# Neural-network predictions

Task: estimate the ML-r²SCAN result for MnAg4Au5 (P4/mmm, no. 123).
Answer: ωp 6.8 eV

Q: What does ML-r²SCAN give for OsFe2Ir5 (Pbam, no. 55)?
A: The ωp is 3.5 eV.

Task: estimate the ML-r2SCAN+rVV10 with HSE06 band edges result for a film of Pnma Ca2Si (100) on Fm-3m SrSe (100), fit 2.
Answer: valence band offset of Ca2Si with respect to SrSe 2.4 eV

Task: estimate the ML-r²SCAN result for the Ag3Sn/CdS (10-10) contact.
Answer: interfacial energy 0.5 J m⁻²

Q: What does ML-r²SCAN give for Zn3CdSe4 (I-42m)?
A: The incompressibility is 61 GPa.

Q: What does ML-r2SCAN+rVV10 with HSE06 band edges give for R-3m LiPb (01-12) on a Pca2_1 HfO2 (210) substrate (remark: this method failed a lab check)?
A: The electron Schottky barrier is 1.5 eV.

Task: estimate the ML-r²SCAN result for the amorphous Al2O3/SrY interface (remark: a learned potential made the glass).
Answer: rigid work of separation 2.9 J m⁻²

Q: What does ML-r2SCAN+rVV10 give for P63/mmc C(0001) on P-3m1 MgO2H2(0001) (remark: this method failed a lab check)?
A: The ideal work of separation is 0.3 J m⁻².

Q: What does ML-HSE06 on a learned potential's paths give for La diffusion via vacancies in LaGdHf2O7 (Imma, no. 74) (ion charge: 3, path: the easiest)?
A: The E_mig is 2.8 eV.

Q: What does ML-HSE06+D3 give for CsGeSb (R3m)?
A: The estimated band gap is 0.8 eV.

Task: estimate the ML-r2SCAN+rVV10 result for YOF (0001) (rhombohedral oxyfluoride type) covered by Fe (110) (remark: this method failed a lab check).
Answer: ideal work of separation 0.6 J m⁻²

Q: What does ML-r²SCAN give for Ca solute in Al at 500 K?
A: The free energy of grain boundary segregation is -1.1 eV.